A fitted model's guesses (not first-principles results)

## As12 Co2 Nb1 V2 Zr1 in #21
ML-DFT-r2SCAN results
bulk modulus: 127 GPa

## S1 Sn1 in #62, In-on-Sn substitution
ML-DD-RSH-CAM results
remark: further charges may be stable
acceptor ionization energy (0/−1): 0.31 eV

## Be2ZrF8 in C2/m
ML-DFT-r2SCAN results
G-modulus: 20.9 GPa

## K1 Mn1 O8 P2 in #2
ML-r²SCAN+U results
average electron effective mass: 2.68 m₀

## WGe2 on Si(110), with segregated Y
ML-r²SCAN with HSE06 band edges results
remark: this method failed a lab check
barrier height ΦBn: 0.38 eV

## Ca2 O10 Si2 Ti1 Zr1 in #2, Zn-on-Si substitution, at the allowed chemical potentials that minimize its formation energy
ML-r²SCAN with HSE06 band edges results
remark: further charges may be stable
formation energy with the Fermi level at midgap: 2.11 eV

## Tl(0001)–ML MoS2 interface
ML-r²SCAN+rVV10 results
unrelaxed separation energy per unit area: 0.50 J/m2

## Na5KCo2Hf2V6O24 in C2/c
ML-DFT-r2SCAN results
bulk modulus: 72 GPa

## Al1 Cd2 O6 Ta1 in #146
ML-DFT-r2SCAN results
average electron effective mass: 0.37 m₀

## Ir2 O15 Pb5 Ti2 Zr1 in #75
ML-DFT-HSE06 results
estimated energy band gap: 1.20 eV

## K1 O3 V1 in #148, (10-11) face
ML-r²SCAN+rVV10 results
E_vac − E_VBM: 5.57 eV

## amorphous silicon yttrium oxide (Si0.86Y0.14O1.93)
ML-DFT-r2SCAN results
remark: a learned potential made the glass
estimated bandgap energy with band tails included: 4.92 eV

## film of Pd(111) on polar orthorhombic hafnia-structured HfO2(110)
ML-r²SCAN+rVV10 with HSE06 band edges results
barrier height ΦBn: 3.47 eV

## film of Co(0001) on C-terminated W2C(110)
ML-r²SCAN+rVV10 results
remark: this method failed a lab check
work of separation: 3.59 J/m2

## film of Ba3V2O8(0001) on Zn2PN3(100)
ML-r²SCAN+rVV10 results
remark: this method failed a lab check
work of separation: 0.82 J/m2

## CsRb3InHf2ZrSbO12 in P3m1
ML-G0W0 with spin-orbit coupling results
estimated energy band gap: 5.35 eV